We used a machine-learned model to estimate what the named method would give for every value below; these are not calculations or measurements. Some random noise has been added.

When Ni substituting for Hf immediately neighbouring the S_O substitutional defect in HfO2 (Pca21) is treated with ML-HSE06, the binding energy (energy released when two neutral defects form a neutral pair) is 2.3 eV.
In this work, the dopant segregation energy for the WSi2 (MoSi2 type)/Si(001) heterointerface hosting a single Zr interstitial (remark: an idealized interface) at the ML-r2SCAN level is about -2.75 eV.
The neutral-pair binding energy (positive when the pair is more stable than its separate neutral parts) that ML-HSE06 assigns to a defect pair in tetragonal SrTiO3 with an extra Hf atom between lattice sites next to P occupying one Ti site is 2.0 eV.
For germanium containing one Hf atom in an interstitial position attached to the dopant-decorated vacancy BeV, we find the ML-HSE06 trapping energy (energy released when the neutral cluster binds one more neutral interstitial) to be 3.4 eV.
The ML-r2SCAN value of the relaxed separation work for a film of Sn(100) on TiSi2(001) (C54 structure) with Cl at a coverage of 2/3 ML at the interface (remark: not checked against measurements) is about 0.08 J/m2.
The ML-HSE06 functional places the pairwise binding energy for Hf occupying one Ti site adjacent to Na at an interstitial site in rutile TiO2 (remark: all defects neutral) at 0.89 eV.
We report the ML-HSE06 trapping energy (energy released when the neutral cluster binds one more neutral interstitial) for an interstitial Mn atom held at the vacancy-dopant cluster SbV in silicon as about 2.9 eV.
ML-HSE06 puts the defect-pair binding energy (all species neutral, positive for attraction) for the S_i defect and a single Pt atom replacing Si in adjacent positions in the silicon lattice at 1.14 eV.
For P on the Mo sublattice next to Fe at a site normally held by Mo in bulk 2H-MoS2, the neutral-state binding energy expected from ML-HSE06 is 0.55 eV.
At the ML-r2SCAN level, the interfacial dopant segregation energy for the Ag/Ge(111) heterointerface hosting a single Ag interstitial (remark: an idealized interface) is about -1.2 eV.
